{"formula": "Lu4Ti12Sb2O33", "sg": "P63/m", "xc": "ML-DFT (r2SCAN)", "remark": "without LO-TO splitting", "maximum zone-center phonon frequency (no LO-TO splitting) [cm^-1]": 852}
{"formula": "Pm₂ErAgSe₂S₃", "sg": "P2₁2₁2₁", "xc": "ML-r2SCAN+rVV10", "remark": "without LO-TO splitting", "maximum zone-center phonon frequency (no LO-TO splitting) [cm^-1]": 303}
{"formula": "Cs₂PbCu(NO₂)₆", "sg": "Fmmm", "xc": "ML-DFT (r2SCAN)", "remark": "without LO-TO splitting", "maximum zone-center phonon frequency (no LO-TO splitting) [cm^-1]": 1433}
{"formula": "NaRhBi", "sg": "Pnma", "xc": "ML-DFT (r2SCAN)", "remark": "without LO-TO splitting", "maximum zone-center phonon frequency (no LO-TO splitting) [cm^-1]": 193}
{"formula": "CaMgRuH₆", "sg": "F4̄3m", "xc": "ML-DFT (r2SCAN)", "remark": "without LO-TO splitting", "maximum zone-center phonon frequency (no LO-TO splitting) [cm^-1]": 1977}
{"formula": "LiBeAsO4", "sg": "I-4", "xc": "ML-DFT (r2SCAN)", "remark": "without LO-TO splitting", "maximum zone-center phonon frequency (no LO-TO splitting) [cm^-1]": 907}
{"formula": "BaAgF₄", "sg": "C2/c", "xc": "ML-DFT (r2SCAN)", "remark": "without LO-TO splitting", "maximum zone-center phonon frequency (no LO-TO splitting) [cm^-1]": 441}
{"formula": "Cu₂MnO₅", "sg": "C2/c", "xc": "ML-DFT (r2SCAN)", "remark": "without LO-TO splitting", "maximum zone-center phonon frequency (no LO-TO splitting) [cm^-1]": 767}
{"formula": "ZnGaAlS4", "sg": "I-4", "xc": "ML-DFT (r2SCAN)", "remark": "without LO-TO splitting", "maximum zone-center phonon frequency (no LO-TO splitting) [cm^-1]": 439}
{"formula": "Fr₆Ta₃SeI₆Br₇", "sg": "P1", "xc": "ML-r2SCAN+rVV10", "remark": "without LO-TO splitting", "maximum zone-center phonon frequency (no LO-TO splitting) [cm^-1]": 249}
{"formula": "Na₃Zn₄Te₂H₉S₅", "sg": "Pmc2₁", "xc": "ML-r2SCAN+rVV10", "remark": "without LO-TO splitting", "maximum zone-center phonon frequency (no LO-TO splitting) [cm^-1]": 2886}
{"formula": "Mn₃TiO₈", "sg": "R3̄m", "xc": "ML-DFT (r2SCAN)", "remark": "without LO-TO splitting", "maximum zone-center phonon frequency (no LO-TO splitting) [cm^-1]": 694}
{"formula": "Ga₃SbAs₂", "sg": "C2", "xc": "ML-r2SCAN+rVV10", "remark": "without LO-TO splitting", "maximum zone-center phonon frequency (no LO-TO splitting) [cm^-1]": 258}
{"formula": "Be₄Se₃S", "sg": "Pmn2₁", "xc": "ML-r2SCAN+rVV10", "remark": "without LO-TO splitting", "maximum zone-center phonon frequency (no LO-TO splitting) [cm^-1]": 635}
{"formula": "LaGaSe₂", "sg": "P1̄", "xc": "ML-r2SCAN+rVV10", "remark": "without LO-TO splitting", "maximum zone-center phonon frequency (no LO-TO splitting) [cm^-1]": 229}
{"formula": "Ba₅Sn₃Ge₂S₁₀", "sg": "C2", "xc": "ML-DFT (r2SCAN)", "remark": "without LO-TO splitting", "maximum zone-center phonon frequency (no LO-TO splitting) [cm^-1]": 366}
{"formula": "LiNb₃Te₈", "sg": "Ia3̄", "xc": "ML-hybrid DFT (HSE06)", "remark": "without LO-TO splitting", "maximum zone-center phonon frequency (no LO-TO splitting) [cm^-1]": 268}
{"formula": "silicon sesquioxide", "sg": "Iba2", "xc": "ML-r2SCAN+U", "remark": "without LO-TO splitting", "maximum zone-center phonon frequency (no LO-TO splitting) [cm^-1]": 1099}
{"formula": "SnTm₂S₄", "sg": "Pnma", "xc": "ML-DFT (r2SCAN)", "remark": "without LO-TO splitting", "maximum zone-center phonon frequency (no LO-TO splitting) [cm^-1]": 341}
{"formula": "Bi₂PO₅", "sg": "C2/c", "xc": "ML-r2SCAN+U", "remark": "without LO-TO splitting", "maximum zone-center phonon frequency (no LO-TO splitting) [cm^-1]": 1044}
{"formula": "Ra2Sb7O16", "sg": "R-3", "xc": "ML-PBE0", "remark": "without LO-TO splitting", "maximum zone-center phonon frequency (no LO-TO splitting) [cm^-1]": 766}
{"formula": "Pu₂ZnNi₂WO₉", "sg": "P4₁2₁2", "xc": "ML-r2SCAN+U", "remark": "without LO-TO splitting", "maximum zone-center phonon frequency (no LO-TO splitting) [cm^-1]": 764}
{"formula": "Ti₂GeNi₃", "sg": "Pmmn", "xc": "ML-DFT (r2SCAN)", "remark": "without LO-TO splitting", "maximum zone-center phonon frequency (no LO-TO splitting) [cm^-1]": 292}
{"formula": "Tl₂Pd₃PaS₆", "sg": "Fmmm", "xc": "ML-r2SCAN+U", "remark": "without LO-TO splitting", "maximum zone-center phonon frequency (no LO-TO splitting) [cm^-1]": 364}